Predictions of a model fitted to DFT for possibly hypothetical materials (not first-principles results)

Task: estimate the ML-r2SCAN+rVV10 result for monoclinic KCrP2Se3S4 [C2].
Answer: isotopically pure average lattice thermal conductivity at 300 K (r2SCAN, BTE) 0.6 W/m·K

Q: What does ML-DFT (r2SCAN) give for rhombohedral BiPaO4 [R-3m] (temperature: 300)?
A: The isotopically pure average lattice thermal conductivity at 300 K (r2SCAN, BTE) is 4 W/m·K.

Task: estimate the ML-DFT (r2SCAN) result for trigonal BiScWO6 [P-31c] (temp. 300 K).
Answer: isotopically pure lattice thermal conductivity 2.0 W/m·K

Q: What does ML-r2SCAN+rVV10 give for triclinic C14H12Co3W2O12 [P-1] (temp. 300 K)?
A: The isotopically pure lattice thermal conductivity is 1.8 W/m·K.

Task: estimate the ML-DFT (r2SCAN) result for trigonal Rb3TlV2O8 [P-3m1] (temp. 300 K).
Answer: isotopically pure lattice thermal conductivity 0.9 W/m·K

Q: What does ML-r2SCAN+rVV10 give for orthorhombic K4Rb2Sb6Pt3 [Cmcm] (temp. 300 K)?
A: The isotopically pure lattice thermal conductivity is 0.4 W/m·K.

Task: estimate the ML-r2SCAN+rVV10 result for NbTeBr3 [P2/c].
Answer: isotopically pure average lattice thermal conductivity at 300 K (r2SCAN, BTE) 1.0 W/m·K

Q: What does ML-r2SCAN+rVV10 give for K3As2Te4 [P21/c]?
A: The isotopically pure average lattice thermal conductivity at 300 K (r2SCAN, BTE) is 0.4 W/m·K.

Task: estimate the ML-DFT (r2SCAN) result for Ca2ZnN2 [I4/mmm] (temperature: 300).
Answer: isotopically pure average lattice thermal conductivity at 300 K (r2SCAN, BTE) 13 W/m·K

Task: estimate the ML-DFT (r2SCAN) result for Y20Ho4Bi6O45 [P1] (at 300 K).
Answer: isotopically pure lattice thermal conductivity 3.2 W/m·K

Task: estimate the ML-r2SCAN+U result for orthorhombic Gd2Ni2O5 [Fmm2] (temp. 300 K).
Answer: isotopically pure lattice thermal conductivity 4 W/m·K

Q: What does ML-DFT (r2SCAN) give for monoclinic Sb24BAs7S48 [Cm] (temperature: 300)?
A: The isotopically pure average lattice thermal conductivity at 300 K (r2SCAN, BTE) is 0.6 W/m·K.

Q: What does ML-r2SCAN+rVV10 give for Ba3Al2P4 [C2/c]?
A: The isotopically pure average lattice thermal conductivity at 300 K (r2SCAN, BTE) is 1.9 W/m·K.

Task: estimate the ML-DFT (r2SCAN) result for triclinic Zn2Mg(SbO4)2 [P1] (temp. 300 K).
Answer: isotopically pure lattice thermal conductivity 8 W/m·K

Q: What does ML-r2SCAN+rVV10 give for triclinic C15H9BrMnN3O3 [P-1] (temperature: 300)?
A: The isotopically pure average lattice thermal conductivity at 300 K (r2SCAN, BTE) is 1.5 W/m·K.

Q: What does ML-r2SCAN+rVV10 give for Al5In3Te3S5 [P1] (at 300 K)?
A: The isotopically pure lattice thermal conductivity is 1.6 W/m·K.

Q: What does ML-r2SCAN+U give for monoclinic Cu2NiGeO4 [P2/m] (temp. 300 K)?
A: The isotopically pure lattice thermal conductivity is 29 W/m·K.

Task: estimate the ML-r2SCAN+U result for orthorhombic Sr5Li3MgPtO9 [Cmmm] (temp. 300 K).
Answer: isotopically pure lattice thermal conductivity 4 W/m·K

Task: estimate the ML-r2SCAN+rVV10 result for W3CrAs2O6 [R3m] (temperature: 300).
Answer: isotopically pure average lattice thermal conductivity at 300 K (r2SCAN, BTE) 43 W/m·K

Q: What does ML-DFT (r2SCAN) give for monoclinic Sr2InVO6 [P2_1/c] (temp. 300 K)?
A: The isotopically pure lattice thermal conductivity is 2.3 W/m·K.

Task: estimate the ML-DFT (r2SCAN) result for cubic RbGaPo2 [P2_13] (temperature: 300).
Answer: isotopically pure average lattice thermal conductivity at 300 K (r2SCAN, BTE) 0.30 W/m·K

Task: estimate the ML-r2SCAN+rVV10 result for trigonal GeAsTe3 [P-31m].
Answer: isotopically pure average lattice thermal conductivity at 300 K (r2SCAN, BTE) 1.3 W/m·K

Q: What does ML-DFT (r2SCAN) give for orthorhombic CaCu2O4 [Cmmm] (temperature: 300)?
A: The isotopically pure average lattice thermal conductivity at 300 K (r2SCAN, BTE) is 18 W/m·K.

Q: What does ML-DFT (r2SCAN) give for monoclinic RaSrLuBiO6 [Pc]?
A: The isotopically pure average lattice thermal conductivity at 300 K (r2SCAN, BTE) is 2.2 W/m·K.